Estimated by a model fitted to DFT

Within surrogate HSE06, a nearest-neighbor pair of Zr on the Si site and Re replacing a Si atom in α-quartz SiO2 (remark: shallow levels aren't counted) is found to have a charge transition level (+1/0) below the conduction band minimum of 3.56 eV.

Within ML-HSE06, Ga on the Al site paired with substitutional La on the Al sublattice in theta-Al2O3 (remark: shallow levels aren't counted) is found to have a transition level below conduction band (+2/+1) of 6.4 eV.